{"compound": "1L-Bi2Se3 supported on hafnium(10-10)", "method": "ML-r²SCAN+rVV10 with HSE06 band edges", "remark": "this method failed a lab check", "Schottky barrier height for electrons [eV]": -0.46}
{"compound": "1L-SnO supported on palladium(100)", "method": "ML-r²SCAN+rVV10 with HSE06 band edges", "remark": "this method failed a lab check", "Schottky barrier height for electrons [eV]": 2.08}
{"compound": "1L-ZrNCl supported on Td-WTe2", "method": "ML-r²SCAN+rVV10 with HSE06 band edges", "remark": "this method failed a lab check", "Schottky barrier height for electrons [eV]": 0.21}
{"compound": "1L-PtTe2 supported on indium(101)", "method": "ML-r²SCAN+rVV10 with HSE06 band edges", "remark": "this method failed a lab check", "Schottky barrier height for electrons [eV]": 0.60}
{"compound": "1L-SnSe2 supported on tantalum disulfide", "method": "ML-r²SCAN+rVV10 with HSE06 band edges", "remark": "this method failed a lab check", "Schottky barrier height for electrons [eV]": 0.92}
{"compound": "1L-Bi2Se3 supported on tin(101)", "method": "ML-r²SCAN+rVV10 with HSE06 band edges", "remark": "this method failed a lab check", "Schottky barrier height for electrons [eV]": -0.78}
{"compound": "1L-WSSe (S side down) supported on tin(100)", "method": "ML-r²SCAN+rVV10 with HSE06 band edges", "remark": "this method failed a lab check", "Schottky barrier height for electrons [eV]": 0.49}
{"compound": "1L-MoSi2N4 supported on hafnium nitride (100)", "method": "ML-r²SCAN+rVV10 with HSE06 band edges", "remark": "this method failed a lab check", "Schottky barrier height for electrons [eV]": -0.15}
{"compound": "1L-SnS2 supported on CuZn(110)", "method": "ML-r²SCAN+rVV10 with HSE06 band edges", "remark": "this method failed a lab check", "Schottky barrier height for electrons [eV]": 0.66}
{"compound": "1L-Bi2Te3 supported on osmium(0001)", "method": "ML-r²SCAN+rVV10 with HSE06 band edges", "remark": "this method failed a lab check", "Schottky barrier height for electrons [eV]": -0.68}
{"compound": "1L-GaSe supported on cadmium(10-10)", "method": "ML-r²SCAN+rVV10 with HSE06 band edges", "remark": "this method failed a lab check", "Schottky barrier height for electrons [eV]": 0.73}
{"compound": "monolayer GaSe on Rh(110)", "method": "ML-r²SCAN+rVV10 with HSE06 band edges", "remark": "this method failed a lab check", "Schottky barrier height for electrons [eV]": 1.02}
{"compound": "1L-SnO supported on titanium(0001)", "method": "ML-r²SCAN+rVV10 with HSE06 band edges", "remark": "this method failed a lab check", "Schottky barrier height for electrons [eV]": 1.63}
{"compound": "1L-BiOBr supported on platinum(111)", "method": "ML-r²SCAN+rVV10 with HSE06 band edges", "remark": "this method failed a lab check", "Schottky barrier height for electrons [eV]": 0.19}
{"compound": "monolayer antimonene on Zn(10-10)", "method": "ML-r²SCAN+rVV10 with HSE06 band edges", "remark": "this method failed a lab check", "Schottky barrier height for electrons [eV]": 0.79}
{"compound": "1L-arsenene supported on tantalum carbide (100)", "method": "ML-r²SCAN+rVV10 with HSE06 band edges", "remark": "this method failed a lab check", "Schottky barrier height for electrons [eV]": 0.29}